# Estimates from a network trained on simulations for materials that may not exist

Ru4ZnAu3 [P6_3mc] by ML-DFT (r2SCAN) => bulk modulus K 198 GPa
Zr2Rh5Ga [Pmmn] by ML-DFT (r2SCAN) => bulk modulus K 210 GPa
Nb2Cu4AgSb5 [P6_3/mmc] by ML-DFT (r2SCAN) => bulk modulus K 98 GPa
Y9Ag4Ge6Pt2 [Cm] by ML-DFT (r2SCAN) => bulk modulus K 87 GPa
Zn5O4Se [Cmc2_1] by ML-DFT (r2SCAN) => bulk modulus K 121 GPa
Rb3YV2Pd3O14 [I-4] by ML-DFT (r2SCAN) => bulk modulus K 68 GPa
Ti5Mg4 [P4_12_12] by ML-DFT (PBEsol) => bulk modulus K 72 GPa
LaPrI3Br2 [P2_1/m] by ML-DFT (r2SCAN) => bulk modulus K 16 GPa